ML-r²SCAN+rVV10 predicts that a (010)-oriented surface of PtGe2 in Pnnm has a work function Φ of 4.66 eV.

ML-r2SCAN meta-GGA gives melt-quenched amorphous SiO2-P2O5-K2O (molar ratio 74.2:13.8:11.9) (remark: a learned potential made the glass) a static dielectric constant ε0 of 4.89.

ML-r²SCAN+rVV10 predicts that a (10-14)-oriented surface of Bi2NSb in R-3m has a work function Φ of 3.99 eV.

ML-r2SCAN meta-GGA predicts that Hf4GaSb3 in R3 has a bulk elastic modulus of 115 GPa.

ML-r²SCAN+rVV10 with HSE06 band edges gives calcium cyanamide (01-12) (R-3m) grown on indium(I) iodide (010) (Cmcm) a valence band offset of CaCN2 with respect to InI of -1.31 eV.

ML-r²SCAN+U and HSE06 gives NiFe2O4 in Ima2 a static k value of 13.8.

ML-r²SCAN with HSE06 band edges predicts that an Er_Al center in Al2GeSe in I-42d (growth conditions giving the lowest defect formation energy) (remark: further charges may be stable) has a formation energy with the Fermi level at midgap of 2.32 eV.

ML-r2SCAN meta-GGA gives the (11-21) surface of Sc6CuSb2 in P-62m a surface energy per unit area of 1.17 J m⁻².

ML-r2SCAN meta-GGA gives a (10-12)-oriented surface of Zn2OS in P3 a surface energy per unit area of 0.63 J m⁻².

ML-r²SCAN+D4 predicts that Ca6LaNi2Sb3 in P63mc has a shear modulus of 24.7 GPa.

ML-r2SCAN meta-GGA predicts that a dilute Mn solute in Hf in P63/mmc has a solution energy relative to the elemental solute of 0.42 eV.

ML-r²SCAN+rVV10 gives a (0001)-oriented surface of Tl2SrO4 in R-3m an E_vac − E_VBM of 6.41 eV.

ML-r2SCAN meta-GGA gives PdBe2 in Pnma a formation enthalpy of -0.42 eV atom⁻¹.

ML-r²SCAN+rVV10 predicts that nickel(001) on top of yttrium disilicate (110) (remark: this method failed a lab check) has a work of separation of 1.34 J m⁻².

ML-r²SCAN+rVV10 with HSE06 band edges gives a tungsten(110) (Im-3m) contact on lanthanum nitride (100) (Fm-3m) (remark: this method failed a lab check) an electron barrier height of -0.51 eV.

ML-r²SCAN+rVV10 predicts that Ba4GeSb3Te4Rh8 in Cmmm has a predicted bandgap energy of 0.00 eV.

ML-r2SCAN meta-GGA predicts that a (10-1)-oriented surface of BiRhS in P21/c has an E_vac − E_VBM of 4.64 eV.

ML-r²SCAN+U predicts that a (011)-oriented surface of NbSbF6 in P-1 (from the bulk band edges) has an E_vac − E_VBM of 5.21 eV.

ML-r²SCAN+rVV10 gives bilayer NbI2 (remark: this method failed a lab check) a work of separation of 0.240 J m⁻².

ML-r²SCAN on a learned potential's paths predicts that Ga migration by the interstitial mechanism in LaGa3O6 in I41/acd (charge: 2, path: the easiest) has a migration energy ΔEm of 0.85 eV.

ML-r²SCAN with HSE06's shift gives melt-quenched amorphous Te49Sb27Nb24 (remark: a learned potential made the glass; this method failed a lab check) a predicted band gap energy by the Tauc method of 1.08 eV.

ML-r²SCAN+U predicts that a V_Ag[0] center in YAgCr2O8 in I-4m2 (silver chemical potential at its upper limit) has a ΔEf of 1.99 eV.

ML-r²SCAN+rVV10 gives dimolybdenum carbide (111) (Pbcn) with a titanium diantimonide (110) (I4/mcm) overlayer (remark: this method failed a lab check) a work of separation of 3.16 J m⁻².

ML-r²SCAN+rVV10 predicts that melt-quenched amorphous ZrO2-TiO2 (26 mol% TiO2, balance ZrO2) (remark: a learned potential made the glass) has an energy of formation of -3.58 eV atom⁻¹.